All results below come from a machine-learned surrogate that estimates what the named method would give; none is a calculation or measurement. Some random noise has been added.

The table lists the ML-estimated r2SCAN+rVV10 relaxed interfacial work of separation for an interface holding 2.3e14 atoms/cm² of sulfur between Pt(001) and antifluorite-type Li2O(110) (remark: this method failed a lab check: a work of adhesion's change between two substrates) as 1.3 J/m².
Result for Pd(111) deposited over a sheet density of 5.9e14 chlorine atoms per cm² on BaO-terminated cubic perovskite-type BaSnO3(001) (remark: this method failed a lab check: a work of adhesion's change between two substrates), ML-estimated r2SCAN+rVV10 level, relaxed work of adhesion: about 0.6 J/m².
Based on ML-estimated r2SCAN+rVV10, the relaxed film-substrate work of separation for a film of Pt(111) on rock salt-type MgO(110) with 12.6 atoms/nm² of fluorine at the interface (remark: this method failed a lab check: a work of adhesion's change between two substrates) is estimated at 1.79 J/m².
Estimated relaxed film-substrate work of separation for NiAl(110) bonded to rock salt-type TiC(110) with 5.0e14 hydrogen atoms per square centimetre in between (remark: this method has passed no lab check, and failed one on pairs that react) (ML-estimated r2SCAN+rVV10): 2.8 J/m².
As for Mo(110) on ζ-Fe2N-type Mo2C(101) with an amount of phosphorus equivalent to 0.25 ML where the two meet (remark: this method has passed no lab check, and failed one on pairs that react), the relaxed separation energy per unit area with ML-estimated r2SCAN+rVV10 comes out at 4.2 J/m².
ML-estimated r2SCAN+rVV10 | Ta(110) in contact with ZrO2(101) (tetragonal zirconia type) across an interface containing 13.2 nitrogen atoms per square nanometre (remark: this method failed a lab check: a work of adhesion's change between two substrates) | relaxed interfacial work of separation | about 0.8 J/m²
In the case of the Au(111)-on-rhombohedral trifluoride-type AlF3(01-12) interface carrying 1.2e15 atoms/cm² of chlorine (remark: not checked against measurements), the relaxed interfacial work of separation from ML-estimated r²SCAN is 0.4 J/m².
At the ML-estimated r2SCAN+rVV10 level, the separation energy per unit area (after relaxation, impurity kept on the side that minimizes the energy) for an interface holding 1.4e15 boron atoms per square centimetre between Rh(111) and rock salt-type LiF(110) (remark: this method failed a lab check: a work of adhesion's change between two substrates) is about 0.45 J/m².
